## amorphous Co61Si33B6 oxynitride with 50% N
ML-r²SCAN with HSE06's shift results
remark: a learned potential made the glass; this method failed a lab check
predicted E_Tauc: 3.33 eV

## amorphous Nb0.54Si0.32Zr0.14O0.952N0.879
ML-r²SCAN with HSE06's shift results
remark: a learned potential made the glass; this method failed a lab check
predicted E_Tauc: 3.08 eV

## amorphous 90.7SnO2·9.3La2O3
ML-r²SCAN with HSE06's shift results
remark: a learned potential made the glass; this method failed a lab check
predicted E_Tauc: 2.72 eV

## amorphous 37.9Al2O3·40ZrO2·22.1SiO2
ML-r²SCAN with HSE06's shift results
remark: a learned potential made the glass; this method failed a lab check
predicted E_Tauc: 5.57 eV